Estimates from a network trained on simulations for materials that may not exist (not simulated directly).

With ML-r2SCAN+rVV10, we obtain for trigonal Sr6AlSb5 in P-3 a bulk elastic modulus of 34.1 GPa. With ML-r2SCAN+rVV10, we obtain for orthorhombic Y3Sc3Te2C2S2 in F222 a bulk elastic modulus of 96 GPa.